These calculated values have been blurred a little, so none is exact

formula, symmetry, case, functional, remark, binding energy E_b (energy released on pairing) for neutral defects [eV]
o-HfO2, "Pca21, orthorhombic", La_Hf–Al_Hf pair, approximate HSE, the host may rearrange around Al_Hf–La_Hf(0), 1.23